{"formula": "ZnO(10-10)–Ti5Si3 interface", "xc": "ML-r²SCAN with HSE06 band edges", "remark": "this method failed a lab check", "Schottky barrier Φ_n [eV]": -0.19}
{"formula": "Ge(110)–Ni interface", "xc": "ML-r²SCAN with HSE06 band edges", "remark": "this method failed a lab check", "Schottky barrier Φ_n [eV]": 0.57}
{"formula": "H-terminated diamond(110)–Yb interface", "xc": "ML-r²SCAN with HSE06 band edges", "remark": "this method failed a lab check", "Schottky barrier Φ_n [eV]": 4.07}
{"formula": "Si(001)–GdB6 interface", "xc": "ML-r²SCAN with HSE06 band edges", "remark": "this method failed a lab check; 4f levels left out", "Schottky barrier Φ_n [eV]": 0.35}